Rough figures, taken from calculations and perturbed at random.

Method: approximate DFT-HSE06; property: binding energy (positive if they attract) (between neutral defects); structure: the S(N)-Ge(Ga) associate in wurtzite gallium nitride (P6_3mc, no. 186); value: -1.1 eV.
The short answer is that the approximate DFT-HSE06 binding energy (positive if they attract) (between neutral defects) for Ge on Al's site next to S on N's site in wurtzite AlN (P63mc) is about 1.81 eV.
For a system consisting of the P(Te)-In(Cd) associate in zinc-blende cadmium telluride, the approximate DFT-HSE06 binding energy (positive if they attract) (between neutral defects) is about 1.9 eV.
Going by approximate DFT-HSE06, the binding energy (positive if they attract) (between neutral defects) for the V(C)-S(C) associate in 4H-silicon carbide (P6_3mc, no. 186) should be 3.2 eV.
We consider the Mg(Hf)-Ba(Hf) associate in monoclinic hafnium oxide (remark: the host may rearrange around Ba_Hf–Mg_Hf(0); the host may rearrange around Ba_Hf(0)), for which the approximate DFT-HSE06 binding energy (positive if they attract) (between neutral defects) is about 1.81 eV.
The binding energy (positive if they attract) (between neutral defects) that approximate DFT-HSE06 assigns to the C(Si)-C(Si) associate in beta-silicon nitride (P6_3/m, no. 176) is about -0.03 eV.
Method: approximate DFT-HSE06; property: binding energy (positive if they attract) (between neutral defects); structure: Zr on Hf's site next to Zr on Hf's site in monoclinic HfO2 (P21/c); value: about -0.5 eV.
Approximate DFT-HSE06 predicts the binding energy (positive if they attract) (between neutral defects) for B on Si's site next to Sc on Si's site in 4H-SiC (P63mc) to be 1.18 eV.
The approximate DFT-HSE06 data give the binding energy (positive if they attract) (between neutral defects) for the Li(Ga)-Al(Ga) associate in wurtzite gallium nitride as -0.05 eV.
For B on Ge's site next to a vacancy of Ge in zinc-blende SiGe (F-43m, an ordered alloy) (remark: B_Ge–v_Ge(0) can rearrange into a lower defect; v_Ge(0) can rearrange into a lower defect), approximate DFT-HSE06 gives the binding energy (positive if they attract) (between neutral defects) as 0.7 eV.
System: the H(i)-B(Ga) associate in ZB gallium arsenide; functional: approximate DFT-HSE06; binding energy (positive if they attract) (between neutral defects): 0.95 eV.
The entry for the N(O)-Ge(Si) associate in α-quartz silica (P3_221, no. 154) records the approximate DFT-HSE06 binding energy (positive if they attract) (between neutral defects) as 0.60 eV.
The approximate DFT-HSE06 result for the binding energy (positive if they attract) (between neutral defects) of the Ge(Si)-As(Si) associate in alpha-quartz silica is about 0.11 eV.
